Estimated by a model fitted to DFT

surrogate r2SCAN+rVV10 run on P63/mmc Sr(10-11) on Pnma Ca2SiO4(100) (remark: this method failed a lab check: work of separation) finished: work of separation W_sep = 0.9 J/m²
surrogate r2SCAN+rVV10 run on film of Sr3P2O8(01-12) on Gd3NbO7(100) finished: work of separation W_sep = 1.9 J/m²
surrogate r2SCAN+rVV10 run on Hf(0001) bonded to HfO2(001) (baddeleyite structure) (remark: this method failed a lab check: a work of adhesion's change between two substrates) finished: work of separation W_sep = 2.6 J/m²
surrogate r2SCAN+rVV10 run on film of ZrB12(100) on BaI2(100) (remark: this method failed a lab check: work of separation) finished: work of separation W_sep = 0.5 J/m²
surrogate r2SCAN+rVV10 run on Pnma Ru2Si(100) on Pnma PtSi(101) finished: work of separation W_sep = 4.1 J/m²
surrogate r2SCAN+rVV10 run on film of cubic La(111) on HfMo2(111) finished: work of separation W_sep = 3.4 J/m²
surrogate r2SCAN+rVV10 run on film of SrCl2(110) on rhombohedral Al2O3(01-12) finished: work of separation W_sep = 0.6 J/m²
surrogate r2SCAN+rVV10 run on film of CrI3(0001) on InN(10-10) finished: work of separation W_sep = 0.4 J/m²
surrogate r2SCAN+rVV10 run on Fm-3m PaAs(100) on Fd-3m TiW(100) [bcc (100)] finished: work of separation W_sep = 2.7 J/m²
surrogate r2SCAN+rVV10 run on film of Bi2Te3(0001) on NdN(100) finished: work of separation W_sep = 0.7 J/m²
surrogate r2SCAN+rVV10 run on film of CrB4(101) on TiSi2(010) [Cmcm] finished: work of separation W_sep = 3.3 J/m²
surrogate r2SCAN+rVV10 run on film of YB2(11-20) on Pt2Ge3(001) finished: work of separation W_sep = 2.8 J/m²
surrogate r2SCAN+rVV10 run on film of Bi(0001) on Ba5Ta4O15(0001) (remark: this method failed a lab check: work of separation) finished: work of separation W_sep = 0.3 J/m²
surrogate r2SCAN+rVV10 run on film of YAg(100) on PrN(100) (remark: this method failed a lab check: work of separation) finished: work of separation W_sep = 2.2 J/m²
surrogate r2SCAN+rVV10 run on Pm-3m YbPd(111) on P4/mbm YB4(110) finished: work of separation W_sep = 3.8 J/m²
surrogate r2SCAN+rVV10 run on R-3 YI3(0001) on P4/nmm BiOCl(001) finished: work of separation W_sep = 0.2 J/m²
surrogate r2SCAN+rVV10 run on film of BaZrO3(110) on cubic HfO2(110) finished: work of separation W_sep = 2.5 J/m²
surrogate r2SCAN+rVV10 run on I4/mmm Ca4As2O(001) on Fm-3m SrSe(100) finished: work of separation W_sep = 1.2 J/m²
surrogate r2SCAN+rVV10 run on Im-3m Cr(100) on P-42m AgIn5Se8(001) (remark: this method failed a lab check: work of separation) finished: work of separation W_sep = 1.9 J/m²
surrogate r2SCAN+rVV10 run on Cmcm CrB(021) on I41/amd HfSiO4(110) (remark: this method failed a lab check: work of separation) finished: work of separation W_sep = 2 J/m²
surrogate r2SCAN+rVV10 run on film of NaScO2(0001) on SrWO4(101) finished: work of separation W_sep = 1.1 J/m²
surrogate r2SCAN+rVV10 run on I-42d CuInSe2(101) on P63/mmc WSe2(0001) finished: work of separation W_sep = 0.2 J/m²
surrogate r2SCAN+rVV10 run on film of LuNiSb(110) on RbSmO2(10-14) finished: work of separation W_sep = 1 J/m²
surrogate r2SCAN+rVV10 run on film of Pd3Sn(111) on Os(0001) finished: work of separation W_sep = 4 J/m²
surrogate r2SCAN+rVV10 run on P6/mmm YB2(10-11) on P6422 TaSi2(0001) finished: work of separation W_sep = 3.1 J/m²
surrogate r2SCAN+rVV10 run on film of PdHg(101) on MgF2(110) (remark: this method failed a lab check: work of separation) finished: work of separation W_sep = 0.4 J/m²
surrogate r2SCAN+rVV10 run on film of Pd3S(001) on WSi2(101) finished: work of separation W_sep = 3.1 J/m²
surrogate r2SCAN+rVV10 run on film of Ru5Si3(110) on LaVO4(010) (remark: this method failed a lab check: work of separation) finished: work of separation W_sep = 1 J/m²
surrogate r2SCAN+rVV10 run on film of CuAl2(101) on hexagonal Si3N4(10-10) (remark: this method failed a lab check: work of separation) finished: work of separation W_sep = 2.3 J/m²
surrogate r2SCAN+rVV10 run on I4/mmm MoSi2(001) on Pm-3m BaNbO3(110) finished: work of separation W_sep = 1.7 J/m²
surrogate r2SCAN+rVV10 run on Pb(111) on GeO2(110) (rutile structure) (remark: this method failed a lab check: a work of adhesion's change between two substrates) finished: work of separation W_sep = 0.7 J/m²
surrogate r2SCAN+rVV10 run on film of ScAl3(100) on Ag2ZnSnS4(001) (remark: this method failed a lab check: work of separation) finished: work of separation W_sep = 1.4 J/m²